Estimated by a model fitted to DFT

At the ML-estimated r2SCAN+rVV10 level, a film of orthorhombic Si2N2O(100) on rhombohedral LaAlO3(10-11) shows an ideal work of separation (W_sep) of 3.68 J/m². At the ML-estimated r2SCAN+rVV10 level, a film of cubic Mg2GeO4(110) on rhombohedral Ba2BiSbO6(11-20) shows an ideal work of separation (W_sep) of 1.56 J/m². According to ML-estimated r2SCAN+rVV10, a film of hexagonal Ti(0001) on cubic SiGe(110) (remark: this method failed a lab check: work of separation) has an ideal work of separation (W_sep) of 3.57 J/m². At the ML-estimated r2SCAN+rVV10 level, a film of tetragonal Sr2Nb5O9(001) on tetragonal CuAl2(110) shows an ideal work of separation (W_sep) of 1.6 J/m². According to ML-estimated r2SCAN+rVV10, TiAl(101) on YSi(111) (CrB structure) (remark: this method has passed no lab check, and failed one on pairs that react) has a separation work of 2.39 J/m². At the ML-estimated r2SCAN+rVV10 level, a film of orthorhombic SiS2(100) on trigonal MgCl2(0001) shows an ideal work of separation (W_sep) of 0.11 J/m². According to ML-estimated r2SCAN+rVV10, a film of tetragonal Ti4O5(100) on tetragonal SnF4(001) (remark: this method failed a lab check: work of separation) has an ideal work of separation (W_sep) of 2.91 J/m². At the ML-estimated r2SCAN+rVV10 level, a film of trigonal Ba3MgNb2O9(01-11) on tetragonal BaCu2O2(001) shows an ideal work of separation (W_sep) of 2.29 J/m².